SrCu2Ga2 (I4/mmm, no. 139) / ML-r2SCAN / unsigned degree of spin polarisation at EF 5 %